Compound  Symmetry  Case  Theory  Remark  Result
Lu₂Ti₂O₇  P3m1, #156  -  ML-r²SCAN+U  -  electron band mass 3.9 m_e
AlIn₂Cu₂AgSe₆  Pmn2₁, #31  (110) face  ML-r²SCAN+rVV10  -  ionisation energy 5.30 eV
P6/mmm NbAu₂ (112̄0) deposited on Ia3̄ Sc₂O₃ (110)  -  -  ML-r²SCAN+rVV10 with HSE06 band edges  this method failed a lab check  φBn 1.85 eV
Ni₂S₃  R3̄c, #167  Ni–S exchange defect, charge: 0  ML-r²SCAN+rVV10  -  close anti-site pair energy 3.70 eV